Calculated results with some random noise added

monoclinic HfO<sub>2</sub>, C–Y complex (C<sub>O</sub>–Y<sub>Hf</sub>) by approximate DFT-HSE06 → E<sub>bind</sub> (C<sub>O</sub><sup>+</sup> + Y<sub>Hf</sub><sup>-</sup> → (C<sub>O</sub>–Y<sub>Hf</sub>)<sup>0</sup>, positive = bound) 0.94 eV
baddeleyite (ZrO<sub>2</sub>), Nb–F complex (Nb<sub>Zr</sub>–F<sub>i</sub>) by approximate DFT-HSE06 (remark: Nb_Zr–F_i can rearrange into a lower defect; the host may rearrange around F_i(0); F_i can rearrange into a lower defect) → E<sub>bind</sub> (Nb<sub>Zr</sub><sup>+</sup> + F<sub>i</sub><sup>0</sup> → (Nb<sub>Zr</sub>–F<sub>i</sub>)<sup>+</sup>, positive = bound) 0.17 eV
Hf1 O4 Zr1 [Pc, No. 7], C–F complex (C<sub>O</sub>–F<sub>O</sub>), long-range-ordered alloy by approximate DFT-HSE06 → E<sub>bind</sub> (C<sub>O</sub><sup>2-</sup> + F<sub>O</sub><sup>0</sup> → (C<sub>O</sub>–F<sub>O</sub>)<sup>2-</sup>, positive = bound) -0.04 eV